Surrogate-model predictions

* monoclinic HfO2 (P21/c), vacancy of Hf next to interstitial N: ML-estimated HSE06 hybrid DFT (remark: shallow levels aren't counted) transition level ε(-1/+1) measured down from the CBM 3.74 eV